# Values estimated by a neural network for real and hypothetical materials (not calculations)

crystal, space group, system, theory, remark, result
SiC, P63mc, Ge on C's site, ML-DD-RSH-CAM, further charges may be stable, (+1/0) level relative to the valence band maximum 0.49 eV
GaCrS3, P3c1, -, ML-HSE06 hybrid DFT, -, estimated E_gap 2.27 eV
Sr5Si2N6, C2/m, "N migration by the vacancy mechanism, charge: -3, path: the easiest", ML-r2SCAN on a learned potential's paths, -, migration barrier Em 1.29 eV
"PbZrxTi1−xO3 (x = 0.25)/NaxAg1−xTaO3 (x = 0.5) interface, coherently strained to (001)-oriented SrTiO3", -, -, an ML model of a dielectric-dependent hybrid with spin–orbit coupling, this method failed a lab check, conduction band lineup (Na0.5Ag0.5TaO3 measured from PbZr0.25Ti0.75O3) 0.45 eV
ScPd3 deposited on AlGaN2 (10-10), -, -, ML-r2SCAN with HSE06 band edges, this method failed a lab check, φBn 1.83 eV
glassy K/P-doped B2O3 (15 cation % K and 6 cation % P), -, -, ML-r2SCAN with HSE06's shift, a learned potential made the glass; this method failed a lab check, estimated optical band gap Eg from the Tauc plot 7.39 eV
Sr4AgSn, C2/c, -, ML-r2SCAN meta-GGA, -, estimated E_gap 0.00 eV
Ba(NO3)(OH)·H2O, Pbca, -, ML-r2SCAN+rVV10, -, B0 34.9 GPa
glassy Si29.3Al11.4O26.7N32.6, -, -, ML-r2SCAN+rVV10, a learned potential made the glass, density ρ 2.90 g cm⁻³
Mn3SnO8, R-3m, -, ML-r2SCAN+U, -, effective mass of electrons 1.53 m_e
Bi (0001) on NaF (001), -, -, ML-r2SCAN+rVV10 with HSE06 band edges, -, φBn 4.43 eV
"NaTaxNb1−xO3 (x = 0.25)/LaAlxSc1−xO3 (x = 0.5) interface, coherently strained to (001)-oriented LaAlO3", -, -, an ML model of a dielectric-dependent hybrid with spin–orbit coupling, this method failed a lab check, valence band lineup (NaTa0.25Nb0.75O3 measured from LaAl0.5Sc0.5O3) -0.14 eV